Machine-learning estimates, not calculations

{"formula": "molybdenite (MoS2)", "sg": "P63/mmc", "case": "single Zn atom replacing Mo paired with Se at a site normally held by S at nearest-neighbour distance", "xc": "ML-estimated HSE06", "remark": "shallow levels aren't counted", "0/-1 level relative to the VBM [eV]": 0.32}
{"formula": "alpha-quartz GeO2", "case": "Ba at a Ge site paired with substitutional S on the O sublattice", "xc": "ML-predicted HSE06", "binding energy (positive if they attract) (Fermi level at the conduction band's bottom) [eV]": 0.77}
{"formula": "3C-SiC", "sg": "F-43m", "case": "nearest-neighbor pair of a F_i interstitial and Ti on the Si site", "xc": "surrogate HSE06", "energy gain upon Ti_Si(0) + F_i(+1) → Ti_Si–F_i(+1) [eV]": 0.93}
{"formula": "alpha-Al2O3", "case": "complex of Sn on the Al site and a Zr atom occupying an Al site", "xc": "ML-HSE06", "binding energy (positive if they attract) (Sn_Al(-1) + Zr_Al(+1) → Sn_Al–Zr_Al(0)) [eV]": 1.63}
{"formula": "diamond", "case": "Ge in place of one C atom beside Au in place of one C atom", "xc": "ML-HSE06", "neutral binding energy [eV]": 1.23}
{"formula": "ZnO", "sg": "P63mc", "case": "Ti hopping via vacancies, wurtzite, on Zn's site, paired with a vacancy of Zn, charge 0", "xc": "ML-HSE06", "long-range migration barrier [eV]": 1.56}
{"formula": "CuAu-type In0.5Ga0.5As", "case": "aluminum substituting for gallium complexed with interstitial vanadium, ordered mixed crystal", "xc": "ML-hybrid DFT (HSE06)", "remark": "shallow levels aren't counted", "(2+/+) charge transition level above the VBM [eV]": 0.32}
{"formula": "zinc-blende GaAs", "sg": "F-43m", "case": "F_i interstitial next to an O_i interstitial", "xc": "ML-HSE06", "remark": "shallow levels aren't counted", "transition level above valence band (+1/-1) [eV]": 0.24}
{"formula": "rhombohedral perovskite LaAlO3", "case": "Ca_Al-N_O complex", "xc": "estimated HSE06", "pair binding energy (Ca_Al(-1) + N_O(0) → Ca_Al–N_O(-1)) [eV]": 0.08}
{"formula": "Ni", "case": "Sr_Ni bound to a nearest-neighbour Ni vacancy, fcc", "xc": "ML-predicted r2SCAN", "migration energy [eV]": 1.68}
{"formula": "beta-Ga2O3", "sg": "C2/m", "case": "nearest-neighbour configuration of Mg substituting for Ga and the Ca_Ga substitutional defect", "xc": "ML-HSE06", "complex binding energy for total charge -1 [eV]": 0.22}
{"formula": "wurtzite AlN", "sg": "P63mc", "case": "Cl on N's site next to Mg on Al's site", "xc": "ML-estimated HSE06", "binding energy (positive if they attract) (Fermi level at the valence band's top) [eV]": 0.87}
{"formula": "ZnTe", "case": "Ge_Zn–V_Zn complex in the -2 charge state, zinc-blende", "xc": "ML-predicted r2SCAN", "activation energy for migration [eV]": 1.62}
{"formula": "zinc-blende InP", "sg": "F-43m", "case": "substitutional As on the In sublattice paired with interstitial K", "xc": "ML-estimated HSE06", "binding energy (positive if they attract) (As_In(+1) + K_i(+1) → As_In–K_i(+2)) [eV]": -0.12}
{"formula": "fluorite CaF2", "case": "interstitial Sb atom with charge +5", "xc": "ML-predicted r2SCAN", "migration barrier [eV]": 2.91}
{"formula": "tetragonal ZrO2", "case": "+5 state of Nb interstitial", "xc": "estimated HSE06", "migration barrier [eV]": 2.64}
{"formula": "β-Si3N4", "case": "Y on Si's site next to interstitial Mn", "xc": "ML-predicted HSE06", "fixed-charge binding energy (q = -2) [eV]": -0.04}
{"formula": "zircon-type ZrSiO4", "case": "Mg on Si's site next to a vacancy of O", "xc": "surrogate HSE06", "binding energy for all-neutral constituents [eV]": 6.59}
{"formula": "bixbyite In2O3", "sg": "Ia-3", "case": "complex of La in place of one In atom and Mo replacing an In atom", "xc": "estimated HSE06", "complex binding energy for total charge +3 [eV]": 0.2}
{"formula": "SiGe, ordered as zinc blende (the real alloy is random)", "case": "Ga on Si's site next to interstitial Fe", "xc": "ML-predicted HSE06", "stabilization energy of the pair in Ga_Si(-1) + Fe_i(+1) → Ga_Si–Fe_i(0) [eV]": 0.41}
{"formula": "2H-WSe2", "sg": "P63/mmc", "case": "Cl_Se substitution paired with a C_i interstitial", "xc": "surrogate HSE06", "remark": "shallow levels aren't counted", "transition level above valence band (+3/+2) [eV]": 0.16}
{"formula": "hexagonal La2O3", "case": "La monovacancy and the Fe interstitial side by side", "xc": "surrogate HSE06", "fixed-charge binding energy for v_La(-3) + Fe_i(0) → v_La–Fe_i(-3) [eV]": 0.86}
{"formula": "Ge-I", "case": "O_i defect immediately neighbouring W at a site normally held by Ge", "xc": "surrogate HSE06", "Fermi-level-dependent binding energy at mid-gap [eV]": 0.32}
{"formula": "CdTe", "case": "vacancy-mediated Re_Cd (V_Cd partner) in charge state -1, zinc-blende", "xc": "estimated r2SCAN", "hopping barrier for long-range diffusion [eV]": 1.67}